Properties predicted by machine learning for real and hypothetical materials (not calculations)

Crystal & Symmetry & Case & Functional & Result \\
\hline
Cs2K2Zn2Cd2Se3O3 & P21/c & at 300 K & ML-DFT-r2SCAN & lattice contribution to thermal conductivity in the isotopically pure limit 0.63 W/m·K \\
As1 Be1 N1 O2 & #8 & temperature: 300 & ML-DFT-r2SCAN & directionally averaged lattice thermal conductivity κ$_l$ at room temperature for a monoisotopic composition (Peierls–Boltzmann equation, r2SCAN) 52 W/m·K \\
Bi4 Cr1 Gd1 Ge6 Te15 & #143 & temperature: 300 & ML-r2SCAN+rVV10 & directionally averaged lattice thermal conductivity κ$_l$ at room temperature for a monoisotopic composition (Peierls–Boltzmann equation, r2SCAN) 1.07 W/m·K \\
Mg21 S1 Te28 Zn7 & #1 & temperature: 300 & ML-r2SCAN+rVV10 & directionally averaged lattice thermal conductivity κ$_l$ at room temperature for a monoisotopic composition (Peierls–Boltzmann equation, r2SCAN) 5.1 W/m·K \\
Be2 Hg1 O3 & #140 & calculated at 300 K & ML-DFT-r2SCAN & lattice contribution to thermal conductivity in the isotopically pure limit 10.7 W/m·K \\
Al15 Fe9 O32 & #5 & calculated at 300 K & ML-r2SCAN+U & lattice contribution to thermal conductivity in the isotopically pure limit 10.9 W/m·K \\
BaPbO2 & P21/c & temperature: 300 & ML-r2SCAN+rVV10 & directionally averaged lattice thermal conductivity κ$_l$ at room temperature for a monoisotopic composition (Peierls–Boltzmann equation, r2SCAN) 1.29 W/m·K \\
Cu1 In1 Mg1 Te3 & #8 & calculated at 300 K & ML-r2SCAN+rVV10 & lattice contribution to thermal conductivity in the isotopically pure limit 6.4 W/m·K \\